Provenance: each value below was estimated by a machine-learned model emulating the named method, and none was calculated or measured. Some random noise has been added.

For the binding energy of the complex (neutral defects, energy cost of separating the pair) for a vacancy of B next to Cu on B's site in h-BN (P63/mmc), the ML-predicted HSE06 value is 4.0 eV.
ML-predicted HSE06 predicts the binding energy (positive if they attract) (between neutral defects) for a substitutional Br impurity at the O site neighboring an Ag interstitial defect in alpha-quartz SiO2 to be -0.4 eV.
For the complex formed by C substituting for Se and C substituting for Se in zincblende zinc selenide (F-43m, no. 216), the E_bind (neutral defects, positive means attraction) at the ML-predicted HSE06 level of theory is 0.31 eV.
The value we adopt for the ML-predicted HSE06 binding energy (positive if they attract) (between neutral defects) of the Mn–Pd complex (MnSi–PdZr) in tetragonal zirconium orthosilicate (I4_1/amd) is 1.6 eV.
Turning to a defect pair in 1L WS₂ with magnesium on the W sublattice next to a single lithium adatom (remark: all defects neutral), the ML-predicted HSE06 defect-pair binding energy amounts to 2.5 eV.
Next is a Zn interstitial complexed with B at the Ti position (Znᵢ–B_Ti) in anatase TiO₂, where ML-predicted HSE06 puts the pair binding energy (neutral defects, energy released on pairing) at 4.36 eV.
With the ML-predicted HSE06 functional, the binding energy E_b (neutral pair from neutral constituents, positive if bound) for Mo(Ga)–Mo(i) in GaSb (gallium antimonide) works out to about 1.91 eV.
For the binding energy (positive if they attract) (between neutral defects) for the Ptᵢ–N_O center in rutile GeO₂ (P4₂/mnm), the ML-predicted HSE06 value is about 3.62 eV.
Next is Sc on Al's site next to W on Al's site in wurtzite AlN (P63mc), where ML-predicted HSE06 puts the binding energy (positive if they attract) (between neutral defects) at 0.9 eV.
The binding energy (positive if they attract) (between neutral defects) for a defect pair of a Cd vacancy and Na on the Cd site in cubic CdTe, according to ML-predicted HSE06, is 0.1 eV.
Turning to As on O's site next to Mg on Ti's site in anatase TiO2 (I41/amd), the ML-predicted HSE06 pairing energy (> 0 is attractive) for neutral pair from neutral constituents amounts to 2.0 eV.
